## Y3Mg11 (Immm)
ML-r2SCAN results
interband ε2 (1.25 eV): 26.9